Crystal, Theory, Remark, Electron injection barrier [eV]
1L MoS2/RuAl(110) interface, ML-r²SCAN+rVV10 with HSE06 band edges, this method failed a lab check, 0.79
1L SnS2/Td-MoTe2 interface, ML-r²SCAN+rVV10 with HSE06 band edges, this method failed a lab check, 0.27
1L WSSe (Se side down)/Ag(100) interface, ML-r²SCAN+rVV10 with HSE06 band edges, this method failed a lab check, 0.76
1L PbI2/Ag(100) interface, ML-r²SCAN+rVV10 with HSE06 band edges, this method failed a lab check, -0.25
1L MoS2/Rh(110) interface, ML-r²SCAN+rVV10 with HSE06 band edges, this method failed a lab check, 0.85
1L ZrS2/RhTe2 interface, ML-r²SCAN+rVV10 with HSE06 band edges, this method failed a lab check, 0.31
1L ZrNCl/Cu3Au(111) interface, ML-r²SCAN+rVV10 with HSE06 band edges, this method failed a lab check, 0.23
1L BiOI/In(001) interface, ML-r²SCAN+rVV10 with HSE06 band edges, this method failed a lab check, -0.42
1L GeS/NiTe2 interface, ML-r²SCAN+rVV10 with HSE06 band edges, this method failed a lab check, 1.35
monolayer α-In2Se3 (tetrahedral In down) on Ag(100), ML-r²SCAN+rVV10 with HSE06 band edges, this method failed a lab check, 0.12
1L BiOBr/Al(110) interface, ML-r²SCAN+rVV10 with HSE06 band edges, this method failed a lab check, -0.51
1L GaTe/TaN(100) interface, ML-r²SCAN+rVV10 with HSE06 band edges, this method failed a lab check, 0.47
1L HfSe2/Al(111) interface, ML-r²SCAN+rVV10 with HSE06 band edges, this method failed a lab check, 0.21
monolayer h-BN on CoSi2(111), ML-r²SCAN+rVV10 with HSE06 band edges, this method failed a lab check, 3.82
monolayer MoSe2 on RhTe2, ML-r²SCAN+rVV10 with HSE06 band edges, this method failed a lab check, 0.99
1L WS2/TiSe2 interface, ML-r²SCAN+rVV10 with HSE06 band edges, this method failed a lab check, 1.60